Estimates, from a fitted model

compound | ML-estimated hardness [HV]
Ti₁.₀₈Nb₀.₂₇Sc₀.₆₃Ru₄.₀₂ is 661
Rh₀.₃₂Ir₀.₀₈Co₀.₄Ce₀.₂ is 438
LiHO₂ is 164
BIr₃ is 1141
B₆Ce₀.₄Nd₀.₆ is 2826
Ta0.4W0.6 is 610
MgPt₁₂Si₆ is 883
Zr0.12Al0.88N is 1795
Pnnm AgAs₂ is 248
Na0.9K0.1ClO3 is 127
PrAgGe is 320
Mn₂.₀₅Fe₀.₁Ir₅B₂ is 703
ErFe₆Si₆ is 1217
Mg2.9Y0.1Sb2 is 68
Ta₀.₁₅Nb₀.₈₅C is 1849
AgGeAsSe is 240
HfTiMo is 374
HFeS₀.₁₅O₁.₈₅ is 347
EuSmAgS₃ is 192
Tm₅CuSn₃ is 356
As₄Pb₄O₁₁ is 209
Fm-3m TiTaC2 is 2993
Zr₃P is 868